formula	symmetry	system	theory	remark	result
BaMg7Zn4O12	P3m1	-	ML-DFT-r2SCAN	-	hole effective mass mp* 2.7 m_0
Ag4SiSe4	Fdd2	Si vacancy	ML-r²SCAN with HSE06 band edges	further charges may be stable	acceptor ionization energy (0/-1) 0.8 eV
Co2Si/Ge(111) interface	-	-	ML-r²SCAN with HSE06 band edges	this method failed a lab check	Schottky barrier height for electrons 0.6 eV
NaLaSb4O12	I4/mmm	(112) surface	ML-r²SCAN+rVV10	-	E_surf 1.5 J m⁻²